formula, symmetry, functional, result
rhombohedral La₉Al₅S₂₁, R3, ML-r2SCAN and r2SCAN+rVV10, ε∞ 6.0
orthorhombic TlH₂SCl, P222, ML-HSE06, ε∞ 3.8
monoclinic PbP₄, P2₁/c, ML-r²SCAN, ε∞ 14
orthorhombic lead chloroiodide (PbICl), Pnma, ML-HSE06, ε∞ 6.0
orthorhombic Gd₃Bi₅O₈Br₄Cl₄, Cmm2, ML-r²SCAN, electronic dielectric permittivity εel (r2SCAN meta-GGA) 4.9
trigonal CaBe₂N₂, P-3m1, ML-r²SCAN, ε∞ 5.0
AgAlTeS, I212121, ML-HSE06, ε∞ 6.2
monoclinic SrMg₃TiN₄, Cm, ML-r2SCANh, ε∞ 5.3
tetragonal NaMgCl₃, P4/mbm, ML-HSE06, ε∞ 2.7
rhombohedral ordered Ca₂In₁.₇₅Ga₀.₂₅S₅, R3m, ML-r2SCANh, ε∞ 5.2
orthorhombic CoClF₅, Immm, ML-HSE06, ε∞ 2.6
tetragonal AlTaVO₆, P4₂nm, ML-HSE06, ε∞ 5.1
hexagonal Ca₁₀V₃O₁₂(PO₄)₃F₂, P-6, ML-r²SCAN, electronic dielectric permittivity εel (r2SCAN meta-GGA) 3.0
Mg(NO3)2, Pa-3, ML-r²SCAN, electronic dielectric permittivity εel (r2SCAN meta-GGA) 2.3
YSc3In3GaF24, P-1, ML-HSE06, ε∞ 2.1
rhombohedral Mg₄SiHgSe₇, R3m, ML-r2SCANh, ε∞ 5.5
rhombohedral KAgF₂, R-3m, ML-r²SCAN, electronic dielectric permittivity εel (r2SCAN meta-GGA) 2.4
C12H14O2S, P-1, ML-HSE06, ε∞ 2.8
orthorhombic CuPdPt₂O₆, Cmmm, ML-HSE06, ε∞ 7.3
triclinic Li₂CuMo₂O₈, P-1, ML-r2SCAN and HSE06, ε∞ 3.9
LiYS2, Pna21, ML-r²SCAN, electronic dielectric permittivity εel (r2SCAN meta-GGA) 4.8
tetragonal InBrF₂, I4₁/amd, ML-HSE06, ε∞ 2.8
tetragonal Cs₂B₂S₄, I4mm, ML-r²SCAN, ε∞ 3.3
tetragonal Ga₁₂Si₅Sb₁₀Te₅C₈, I-42m, ML-r2SCAN and r2SCAN+rVV10, ε∞ 12